Properties predicted by machine learning for materials that may not exist

Calculations on a-Hf₀.₆₁Bi₀.₃₉O₀.₇₂₂N₀.₇₂₂ with ML-r²SCAN+rVV10 (remark: a learned potential made the glass) yield a formation energy per atom of -2.05 eV atom⁻¹.
Calculations on a-Al₀.₉₁Y₀.₀₉O₀.₆₇₃N₀.₅₅₁ with ML-r²SCAN+rVV10 (remark: a learned potential made the glass) yield a formation energy per atom of -2.38 eV atom⁻¹.
Calculations on a-B₄₅W₃₅Mo₇Co₁₃ with ML-r2SCAN (remark: a learned potential made the glass) yield a formation energy per atom of -0.01 eV atom⁻¹.
With ML-r²SCAN+rVV10, we obtain for a-Si₈₈Ta₁₂ (2.201 g/cm3) (remark: a learned potential made the glass) a formation energy per atom of 0.24 eV atom⁻¹.
With ML-r²SCAN+rVV10, we obtain for amorphous 59Al₂O₃–28Ga₂O₃–13Ta₂O₅ (mol%) (remark: a learned potential made the glass) a formation energy per atom of -2.85 eV atom⁻¹.
With ML-r²SCAN+rVV10, we obtain for amorphous Sb35Si38S27 (remark: a learned potential made the glass) a formation energy per atom of -0.08 eV atom⁻¹.
With ML-r²SCAN+rVV10, we obtain for a-Si₈₃C₁₇ (2.157 g/cm3) (remark: a learned potential made the glass) a formation energy per atom of 0.35 eV atom⁻¹.
With ML-r²SCAN+rVV10, we obtain for amorphous B62N38 oxide (remark: a learned potential made the glass) a formation energy per atom of -1.95 eV atom⁻¹.
With ML-r²SCAN+rVV10, we obtain for amorphous Ge75La10Nb8Ti7 oxide (remark: a learned potential made the glass) a formation energy per atom of -2.11 eV atom⁻¹.
Calculations on amorphous 71.8SiO₂–22.4B₂O₃–5.8Na₂O (mol%) with ML-r²SCAN+rVV10 (remark: a learned potential made the glass) yield a formation energy per atom of -2.79 eV atom⁻¹.
Calculations on amorphous 58ZnO–25SiO₂–17WO₃ (mol%) with ML-r²SCAN+rVV10 (remark: a learned potential made the glass) yield a formation energy per atom of -2.16 eV atom⁻¹.
Calculations on amorphous Ni74Ta11Al10La5 oxynitride with 59% N with ML-r²SCAN+rVV10 (remark: a learned potential made the glass) yield a formation energy per atom of -0.98 eV atom⁻¹.
With ML-r²SCAN+rVV10, we obtain for amorphous Si42Hf39B19 oxide (remark: a learned potential made the glass) a formation energy per atom of -3.15 eV atom⁻¹.
Calculations on a-Ge₁₃Te₄₉Se₃₈ with ML-r²SCAN+rVV10 (remark: a learned potential made the glass) yield a formation energy per atom of 0.00 eV atom⁻¹.
With ML-r²SCAN+rVV10, we obtain for amorphous 34.8TiO₂–31.5SiO₂–12.4Ga₂O₃–21.3HfO₂ (mol%) (remark: a learned potential made the glass) a formation energy per atom of -3.02 eV atom⁻¹.
With ML-r²SCAN+rVV10, we obtain for amorphous 54Y₂O₃–21Sc₂O₃–14Ta₂O₅–11Bi₂O₃ (mol%) (remark: a learned potential made the glass) a formation energy per atom of -3.48 eV atom⁻¹.
Calculations on amorphous 69.9MgO–11.7Al₂O₃–11Bi₂O₃–7.4TiO₂ (mol%) with ML-r²SCAN+rVV10 (remark: a learned potential made the glass) yield a formation energy per atom of -2.68 eV atom⁻¹.
With ML-r²SCAN+rVV10, we obtain for a-Si₀.₇₄B₀.₂₆O₀.₈₉₆N₀.₆₄₉ (remark: a learned potential made the glass) a formation energy per atom of -1.98 eV atom⁻¹.
With ML-r²SCAN+rVV10, we obtain for amorphous 57SiO₂–31GeO₂–12CaO (mol%) (remark: a learned potential made the glass) a formation energy per atom of -2.61 eV atom⁻¹.
Calculations on a-C₉₆H₄ (2.013 g/cm3) with ML-r²SCAN+rVV10 (remark: a learned potential made the glass) yield a formation energy per atom of 0.54 eV atom⁻¹.
Calculations on amorphous 90.1SnO₂–9.9Ga₂O₃ (mol%) with ML-r²SCAN+rVV10 (remark: a learned potential made the glass) yield a formation energy per atom of -1.77 eV atom⁻¹.
Calculations on amorphous 81TeO₂–19SiO₂ (mol%) with ML-r²SCAN+rVV10 (remark: a learned potential made the glass) yield a formation energy per atom of -1.42 eV atom⁻¹.
With ML-r²SCAN+rVV10, we obtain for amorphous 76SiO₂–20GeO₂–4ZrO₂ (mol%) (remark: a learned potential made the glass) a formation energy per atom of -2.74 eV atom⁻¹.
With ML-r2SCAN, we obtain for amorphous Fe75B18C7 (remark: a learned potential made the glass) a formation energy per atom of 0.09 eV atom⁻¹.
Calculations on a-Si₄₅H₄₂N₁₃ (1.798 g/cm3) with ML-r²SCAN+rVV10 (remark: a learned potential made the glass) yield a formation energy per atom of -0.13 eV atom⁻¹.
Calculations on a-Ge₂₂Sb₁₁Te₄₁Se₂₆ with ML-r²SCAN+rVV10 (remark: a learned potential made the glass) yield a formation energy per atom of -0.05 eV atom⁻¹.
Calculations on a-Hf₀.₆₄Zr₀.₃Si₀.₀₆O₀.₈N₀.₈ with ML-r²SCAN+rVV10 (remark: a learned potential made the glass) yield a formation energy per atom of -2.63 eV atom⁻¹.
With ML-r²SCAN+rVV10, we obtain for amorphous N81Ti15Si4 oxide (remark: a learned potential made the glass) a formation energy per atom of -1.41 eV atom⁻¹.
Calculations on amorphous 68.3HfO₂–17.4La₂O₃–12SiO₂–2.4Ta₂O₅ (mol%) with ML-r²SCAN+rVV10 (remark: a learned potential made the glass) yield a formation energy per atom of -3.67 eV atom⁻¹.
Calculations on a-Si₅₅H₄₅ (2.351 g/cm3) with ML-r²SCAN+rVV10 (remark: a learned potential made the glass) yield a formation energy per atom of 0.26 eV atom⁻¹.
With ML-r²SCAN+rVV10, we obtain for amorphous 72.5Ga₂O₃–16.5ZnO–8.3Al₂O₃–2.8In₂O₃ (mol%) (remark: a learned potential made the glass) a formation energy per atom of -2.08 eV atom⁻¹.
With ML-r²SCAN+rVV10, we obtain for amorphous Zr82Ti12Al6 oxynitride with 38% N (remark: a learned potential made the glass) a formation energy per atom of -2.82 eV atom⁻¹.